Estimates, from a fitted model

For each compound: ML-estimated Debye temperature Θ_D [K]; ML-estimated bulk modulus [gigapascals]; ML-estimated volume per atom [Å³]
YSi6: 500, 90, 19.25
CdS8Mo6: 260, 74, 18.60
Ni6Cr6C (Fd-3m): 500, 230, 11.07
CuV2: 420, 170, 13.17
SrCu2As1.6Sb0.4: 230, 63, 19.69
Sn4Ru5Ce2: 270, 130, 19.49
Cr6Pd6C: 330, 190, 13.26
Au0.05Pd0.95Te2: 210, 64, 24.0
Ga0.89NiSn0.11: 350, 140, 13.24
GaY2Se3 (P-4m2): 260, 56, 25.0
Al2Cr: 520, 110, 14.32
IrNNbNi: 340, 290, 11.79
Ag6Ni2Ba3Ge3Se14: 180, 40, 25.2
LaNi2P0.2Ge1.8: 320, 110, 17.06
Rb3AsI8: 100, 11, 43.0
BAu: 250, 160, 12.40